# A fitted model's guesses for real and hypothetical materials

Formula & Symmetry & System & Theory & Remark & Result \\
\hline
sodalite-type Mg$_{4}$P$_{6}$N$_{12}$S & - & C-on-N substitution, in the growth that favours it most & ML-r2SCAN with HSE06 band edges & further charges may be stable & E$_{form}$ (E$_{F}$ at midgap) 1.90 eV \\
AlSc$_{3}$Te$_{6}$ & Cmc2$_{1}$, orthorhombic & antisite Al on the Te sublattice, in the growth that favours it most & ML-r2SCAN+rVV10 with HSE06 band edges & further charges may be stable & E$_{form}$ (E$_{F}$ at midgap) 2.50 eV \\
BeZnGe$_{2}$N$_{4}$ & Pc, monoclinic & C-on-Ge substitution & an ML model of the study of a defect (r2SCAN, against HSE06's band edges) & further charges may be stable & ΔH$_{f}$ of the defect at E$_{F}$ = E$_{VBM}$ + E$_{g}$/2 in its most favorable growth limit 3.49 eV \\
LaN$_{3}$O$_{9}$ & P2$_{1}$/c, monoclinic & antisite O on the N sublattice, in the growth that favours it most & ML-r2SCAN with HSE06 band edges & further charges may be stable & E$_{form}$ (E$_{F}$ at midgap) 2.35 eV \\
Ga$_{5}$Lu$_{3}$O$_{12}$ garnet & - & O-site vacancy, in the growth that favours it most & ML-r2SCAN with HSE06 band edges & further charges may be stable & E$_{form}$ (E$_{F}$ at midgap) 0.80 eV \\
Sc$_{2}$GeO$_{5}$ & Cmcm, orthorhombic & O-site vacancy, in the growth that favours it most & ML-r2SCAN with HSE06 band edges & further charges may be stable & E$_{form}$ (E$_{F}$ at midgap) 1.26 eV \\
wadeite (ZrK$_{2}$Si$_{3}$O$_{9}$) & - & As-on-Si substitution, in the growth that favours it most & ML-r2SCAN with HSE06 band edges & further charges may be stable & E$_{form}$ (E$_{F}$ at midgap) 1.01 eV \\
AgK$_{3}$O$_{2}$ & Ibam, orthorhombic & Ag self-interstitial, in the growth that favours it most & ML-r2SCAN with HSE06 band edges & further charges may be stable & E$_{form}$ (E$_{F}$ at midgap) 2.43 eV \\
AlHg$_{2}$CuSe$_{4}$ & I$\bar{4}$, tetragonal & H at an interstitial site & an ML model of the study of a defect (r2SCAN, against HSE06's band edges) & further charges may be stable & ΔH$_{f}$ of the defect at E$_{F}$ = E$_{VBM}$ + E$_{g}$/2 in its most favorable growth limit 1.13 eV \\
ZrSiO4 & I41/amd & interstitial S & an ML model of the study of a defect (r2SCAN, against HSE06's band edges) & further charges may be stable & ΔH$_{f}$ of the defect at E$_{F}$ = E$_{VBM}$ + E$_{g}$/2 in its most favorable growth limit 6.16 eV \\
ScYSe$_{3}$ & C2/m, monoclinic & Zr-on-Y substitution, in the growth that favours it most & ML-r2SCAN+rVV10 with HSE06 band edges & further charges may be stable & E$_{form}$ (E$_{F}$ at midgap) -0.32 eV \\
TaCu$_{3}$Se$_{4}$ & P$\bar{4}$3m, cubic & I-on-Se substitution & an ML model of the study of a defect (r2SCAN+rVV10, against HSE06's band edges) & further charges may be stable & ΔH$_{f}$ of the defect at E$_{F}$ = E$_{VBM}$ + E$_{g}$/2 in its most favorable growth limit 1.69 eV \\
GaNi$_{2}$Ti$_{2}$Sb & I$\bar{4}$2d, tetragonal & C-on-Sb substitution, in the growth that favours it most & ML-r2SCAN with HSE06 band edges & further charges may be stable & E$_{form}$ (E$_{F}$ at midgap) 5.39 eV \\
ZnHgMg$_{2}$Se$_{4}$ & I$\bar{4}$2m, tetragonal & antisite Mg on the Zn sublattice, in the growth that favours it most & ML-r2SCAN with HSE06 band edges & further charges may be stable & E$_{form}$ (E$_{F}$ at midgap) -0.04 eV \\
tetragonal NbLaO$_{4}$ & - & La self-interstitial, in the growth that favours it most & ML-r2SCAN with HSE06 band edges & further charges may be stable & E$_{form}$ (E$_{F}$ at midgap) 3.01 eV \\
Bi$_{2}$TlCs$_{3}$ & Ibam, orthorhombic & Tl-site vacancy, in the growth that favours it most & ML-r2SCAN with HSE06 band edges & further charges may be stable & E$_{form}$ (E$_{F}$ at midgap) 0.91 eV \\